A fitted model's guesses for known or invented materials (not simulated directly).

At the ML-r2SCAN+rVV10 with HSE06 band edges level, a Eu_{Pb} center in PbTe (lead telluride) in Fm-3m, No. 225 (remark: further charges may be stable) shows a transition level below conduction band (+1/0) of 0.73 eV.
At the ML-HSE06 level, a Zr_{Er} center in ErNaO2 in C2/c, No. 15 (remark: further charges may be stable; 4f levels left out) shows a transition level below conduction band (+1/0) of 0.67 eV.
At the ML-r2SCAN with HSE06 band edges level, La on Ra's site in Ra4RhTaO8 in Cc (remark: further charges may be stable) shows a transition level below conduction band (+1/0) of 0.61 eV.
According to ML-DD-RSH-CAM, a H_{i} center in Hg2S3Zn in Cmc21, No. 36 (remark: further charges may be stable) has a transition level below conduction band (+1/0) of 0.04 eV.
At the ML-r2SCAN with HSE06 band edges level, a Pr_{Zn} center in GaNOZn in Pca21, No. 29 (remark: further charges may be stable; 4f levels left out) shows a transition level below conduction band (+1/0) of 0.01 eV.
At the ML-HSE06 level, interstitial F in GeF4 in Fdd2 (remark: further charges may be stable) shows a transition level below conduction band (+1/0) of 6.07 eV.
At the ML-HSE06 level, a Cl_{O} center in O3OsZn in I4/m, No. 87 (remark: further charges may be stable) shows a transition level below conduction band (+1/0) of 0.72 eV.
At the ML-r2SCAN+rVV10 with HSE06 band edges level, S on Cd's site in MgCdS2 in P-4m2 (remark: further charges may be stable) shows a transition level below conduction band (+1/0) of 2.24 eV.
At the ML-HSE06 level, a Zr_{Y} center in YF3 (yttrium fluoride) in Pnma, No. 62 (remark: further charges may be stable) shows a transition level below conduction band (+1/0) of 3.03 eV.
At the ML-HSE06 level, a C_{O} center in Ca3TeO6 (calcium orthotellurate) in P21/c, No. 14 (remark: further charges may be stable) shows a transition level below conduction band (+1/0) of 2.23 eV.
At the ML-HSE06 level, a H_{i} center in GeS7Se8W7 in Fmm2, No. 42 (remark: further charges may be stable) shows a transition level below conduction band (+1/0) of 0.07 eV.
At the ML-r2SCAN with HSE06 band edges level, Nb on Sn's site in ZrNiSn in F-43m (remark: further charges may be stable) shows a transition level below conduction band (+1/0) of 0.09 eV.